Estimates for ideal, clean interfaces

ML-estimated r2SCAN+rVV10 gives NiS (02-21) on CoPt (001) a work of separation of 3.3 J/m².
ML-estimated r2SCAN+rVV10 predicts that SrTl (110) on MgSiAs<sub>2</sub> (001) (remark: this method failed a lab check: work of separation) has a work of separation of 1.35 J/m².
ML-estimated r2SCAN+rVV10 predicts that Sc<sub>2</sub>Te<sub>3</sub> (001) on AgBr (100) has a work of separation of 0.65 J/m².
ML-estimated r2SCAN+rVV10 predicts that the interface between Re (0001) and NaTaO<sub>3</sub> (001) (remark: this method failed a lab check: a work of adhesion's change between two substrates) has a work of separation of 1.19 J/m².
ML-estimated r2SCAN+rVV10 predicts that Pn-3m Cu2O(111) on R-3m Ba3V2O8(0001) has a work of separation of 0.67 J/m².
ML-estimated r2SCAN+rVV10 gives P63/mmc Zn(0001) on Pm-3m YPt3(100) a work of separation of 3.47 J/m².
ML-estimated r2SCAN+rVV10 predicts that P63/m Nb3S4(10-10) on P-6m2 WN(10-12) has a work of separation of 2.39 J/m².
ML-estimated r2SCAN+rVV10 predicts that NbP (101) on Cr<sub>3</sub>Si (100) has a work of separation of 3.78 J/m².